A fitted model's guesses (not first-principles results)

ML-DFT (r2SCAN) run on BaMgAl2Cu in No. 44 finished: ε_2 at 0.75 eV excluding the intraband (Drude) term = 31.8
ML-DFT (r2SCAN) run on Ta15Nb5Ni12Ir8 in No. 35 finished: unscreened intraband plasma energy = 2.49 eV
ML-DFT (r2SCAN) run on BaCaAg2Sn2 in No. 71 finished: lowest volume plasmon energy E_p = 10.7 eV
ML-r²SCAN+U run on BaMnF6 in No. 12 finished: ΔE to next VB (same spin) = 0.054 eV
ML-DFT (r2SCAN) run on Hg3ZrO2F6 in No. 164, (0001) face, from the bulk band edges finished: electron affinity (EA) = 5.42 eV
ML-DFT (r2SCAN) run on NiGe64 in P-43m finished: energy of cohesion = 3.84 eV atom⁻¹
ML-DFT (r2SCAN) run on U(As2S6)2 in No. 88 finished: highest zone-center longitudinal optical phonon frequency = 440 cm-1
ML-DFT (r2SCAN) run on Ta4Mn3HgP4 in No. 99 finished: elastic constant C12 = 100 GPa